Predictions of a model fitted to DFT for possibly hypothetical materials (not first-principles results).

PtTa₂Ti (Ama2) by ML-DFT (r2SCAN) → ρλ along the worst axis 20.2 ×10⁻¹⁶ Ω m²
CaY (P4/nmm) by ML-DFT (r2SCAN) → ρλ along the worst axis 50 ×10⁻¹⁶ Ω m²
Ir₁₂Pd₄RuZn₅ (P4/mmm) by ML-DFT (r2SCAN) → ρλ along the worst axis 24.1 ×10⁻¹⁶ Ω m²
La₂MgPd₄Si₃ (P-4m2) by ML-DFT (r2SCAN) → ρλ along the worst axis 30.9 ×10⁻¹⁶ Ω m²
Cu₃GdTaZr₇ (P4/mmm) by ML-DFT (r2SCAN) → ρλ along the worst axis 37.5 ×10⁻¹⁶ Ω m²
Au₂BaGa₆ (P4/mmm) by ML-DFT (r2SCAN) → ρλ along the worst axis 47.6 ×10⁻¹⁶ Ω m²
BInNb₂ (P6₃/mmc) by ML-DFT (r2SCAN) → ρλ along the worst axis 33.4 ×10⁻¹⁶ Ω m²
NiPdBi2 (P-3m1) by ML-DFT (r2SCAN) → ρλ along the worst axis 13.0 ×10⁻¹⁶ Ω m²
Ag₂GeSr₈ (Cm) by ML-DFT (r2SCAN) → ρλ along the worst axis 73 ×10⁻¹⁶ Ω m²
Bi₂Sc₃Te (Immm) by ML-r2SCAN+rVV10 → ρλ along the worst axis 24.3 ×10⁻¹⁶ Ω m²
Y2Ag2Te (Cm) by ML-DFT (r2SCAN) → ρλ along the worst axis 48.7 ×10⁻¹⁶ Ω m²
Nb₂Ni₃Pt₄ (P-62m) by ML-DFT (r2SCAN) → ρλ along the worst axis 29.6 ×10⁻¹⁶ Ω m²
C₃Mo₂Ti₄Zn₃ (C2/c) by ML-DFT (r2SCAN) → ρλ along the worst axis 40.1 ×10⁻¹⁶ Ω m²
MgSc₂Y₆ (P4₂/mnm) by ML-DFT (r2SCAN) → ρλ along the worst axis 52 ×10⁻¹⁶ Ω m²
GaNi₂P (Cmcm) by ML-DFT (r2SCAN) → ρλ along the worst axis 14.6 ×10⁻¹⁶ Ω m²
Au₄Hf₅Zr (P4/mmm) by ML-DFT (r2SCAN) → ρλ along the worst axis 31.1 ×10⁻¹⁶ Ω m²
In₅Ru (Amm2) by ML-DFT (r2SCAN) → ρλ along the worst axis 25.7 ×10⁻¹⁶ Ω m²
Al₅Bi₂Ge₂ (Cmce) by ML-DFT (r2SCAN) → ρλ along the worst axis 40.6 ×10⁻¹⁶ Ω m²
N₄SrV₃ (R-3m) by ML-DFT (r2SCAN) → ρλ along the worst axis 85 ×10⁻¹⁶ Ω m²
AlMg₃Pd (P2₁/m) by ML-DFT (r2SCAN) → ρλ along the worst axis 18.5 ×10⁻¹⁶ Ω m²
Co₃Pt₃Rh₂ (Pmmm) by ML-DFT (r2SCAN) → ρλ along the worst axis 10.9 ×10⁻¹⁶ Ω m²
AsAu₂P₂ (C2/m) by ML-DFT (r2SCAN) → ρλ along the worst axis 328 ×10⁻¹⁶ Ω m²
CaGa2Ag4 (I4/mmm) by ML-DFT (r2SCAN) → ρλ along the worst axis 14.4 ×10⁻¹⁶ Ω m²
La₂Pt₉Sr (R-3m) by ML-DFT (r2SCAN) → ρλ along the worst axis 27.8 ×10⁻¹⁶ Ω m²